Surrogate-model predictions for real and hypothetical materials:

Ge2TeS3 (space group I-4); ML-DD-r2SCANH with spin-orbit coupling; DD-r2SCANH minimum direct gap minus fundamental gap 0.166 eV